Within ML-r²SCAN+rVV10, Sc2GeSe4 [C2/m] is found to have a stiffness coefficient c44 of 31.8 GPa.
Within ML-r²SCAN, Hf2AuLi3 [R-3c] is found to have a stiffness coefficient c44 of 43.5 GPa.
Within ML-r²SCAN, CuTc6Ni3As9 [Pnnm] is found to have a stiffness coefficient c44 of 83.3 GPa.
Sm3Hf2Co9Ni7 [P21/m] was studied in ML-r²SCAN, where its stiffness coefficient c44 equals 55.9 GPa.
Hf3Zr8NbS16 [C2/m] was studied in ML-r²SCAN, where its stiffness coefficient c44 equals 62.8 GPa.
Within ML-r²SCAN and PBEsol+U, HgZnS2 [I-42d] is found to have a stiffness coefficient c44 of 33.6 GPa.
Cu3Ti4S8 [R3m] was studied in ML-r²SCAN+rVV10, where its stiffness coefficient c44 equals 36.7 GPa.
Y8U3NZn3 [R-3m] was studied in ML-r²SCAN, where its stiffness coefficient c44 equals 37.8 GPa.